A fitted model's guesses for possibly hypothetical materials:

ML-r2SCAN+D3 run on amorphous Ge26Se64S10 (remark: a learned potential made the glass) finished: formation energy = -0.14 eV/atom